Machine-learning estimates, not calculations

Compound	Space group	System	Theory	Remark	Result
orthorhombic hafnium oxide	Pca21	Se–O complex (Se_{O}–O_{i})	ML-estimated HSE06	shallow levels aren't counted	trap level E_t − E_v (2−/4−) 5.94 eV
aluminum nitride	-	Ti–K complex (Ti_{Al}–K_{i})	ML-HSE06	shallow levels aren't counted	trap level E_t − E_v (2+/1+) 2.86 eV
4H-silicon carbide	-	Cl–C complex (Cl_{Si}–C_{i})	ML-estimated HSE06	shallow levels aren't counted	acceptor ionization energy (0/1−) 2.52 eV
gallium nitride	-	Cl–N complex (Cl_{N}–N_{i})	ML-HSE06	shallow levels aren't counted	trap level E_t − E_v (3+/1+) 0.26 eV